ML-r2SCAN+rVV10 gives RbKNa2I4 (P2/m) a mh* of 2.10 mₑ.

ML-DFT-r2SCAN predicts that BaNa2MgP2O8 (Cc) has a mh* of 8.6 mₑ.

ML-r2SCAN+rVV10 gives Rb3K2TlI6 (C2/m) a mh* of 4.0 mₑ.

ML-DFT-r2SCAN gives Sc4Cr2O9 (P-3c1) a mh* of 14.2 mₑ.

ML-DFT-r2SCAN predicts that Sr3CoNbN4 (P31) has a mh* of 7.9 mₑ.

ML-DFT-r2SCAN gives Ba3SrSi2 (P2/c) a mh* of 0.76 mₑ.

ML-r2SCAN+rVV10 gives BaCaZnTe3 (C2) a mh* of 0.62 mₑ.

ML-r2SCAN+rVV10 gives C6H2BrF3 (Pc) a mh* of 5.4 mₑ.

ML-r2SCAN+rVV10 gives Sr8Zn4Ta3SbO20F4 (P-1) a mh* of 1.45 mₑ.

ML-DFT-r2SCAN gives NaGa5H2CO10 (P-1) a mh* of 8.5 mₑ.

ML-r2SCAN+rVV10 predicts that CrMnCl5 (C2/c) has a mh* of 4.3 mₑ.

ML-DFT-r2SCAN predicts that Sr2NpN3 (Cmc21) has a mh* of 2.80 mₑ.